Predictions of a model fitted to DFT for real and hypothetical materials

ML-r2SCAN run on crystalline Sc in contact with a-ZrO2, interfacial oxygen 7 nm⁻² (remark: a learned potential made the glass) finished: unrelaxed W_sep = 4.16 J/m²
ML-r2SCAN run on crystalline ScNbN2 in contact with a-Al2O3, interfacial oxygen 4.5 nm⁻² (remark: a learned potential made the glass) finished: unrelaxed W_sep = 4.24 J/m²
ML-r2SCAN run on Tl3Cd in contact with a-HfO2 (remark: a learned potential made the glass) finished: unrelaxed W_sep = 0.36 J/m²
ML-r2SCAN run on CdTi on amorphous SiO2 (remark: a learned potential made the glass) finished: unrelaxed W_sep = 0.51 J/m²
ML-r2SCAN run on Bi3Pt on amorphous SiO2 (remark: a learned potential made the glass) finished: unrelaxed W_sep = 0.04 J/m²
ML-r2SCAN run on TaSi3 in contact with a-SiO2 (remark: a learned potential made the glass) finished: unrelaxed W_sep = 0.55 J/m²
ML-r2SCAN run on InMo in contact with a-ZrO2 (remark: a learned potential made the glass) finished: unrelaxed W_sep = 0.66 J/m²
ML-r2SCAN run on Mo3Tl on amorphous HfSiO4 (remark: a learned potential made the glass) finished: unrelaxed W_sep = 0.55 J/m²
ML-r2SCAN run on HfTl on amorphous HfO2 (remark: a learned potential made the glass) finished: unrelaxed W_sep = 1.70 J/m²
ML-r2SCAN run on crystalline W3VC4 on amorphous ZrO2 (remark: a learned potential made the glass) finished: unrelaxed W_sep = 1.61 J/m²
ML-r2SCAN run on Ti3Rh in contact with a-ZrO2 (remark: a learned potential made the glass) finished: unrelaxed W_sep = 4.18 J/m²
ML-r2SCAN run on Pd3Rh on amorphous SiO2 (remark: a learned potential made the glass) finished: unrelaxed W_sep = 0.48 J/m²